Learned estimates of DFT results for materials that may not exist:

Zn (202̄1) surface (P6₃/mmc, No. 194) by ML-r2SCAN+rVV10 → work function φ 4.28 eV
Cd₃Te₂Se (011̄4) surface (P3m1, No. 156) by ML-r2SCAN+rVV10 → γ_surf 0.39 J/m2
Hg₈Te₃SO₁₂ (Pma2, No. 28) by ML-HSE → optical permittivity ε_opt 4.77
calcium bismuth selenide Ca₂Bi₂Se₅ (P3̄m1, No. 164), N_Se, defect formation energy minimized over growth conditions by ML-r2SCAN+rVV10 with HSE06 band edges (remark: further charges may be stable) → defect formation enthalpy with the Fermi energy at midgap 2.86 eV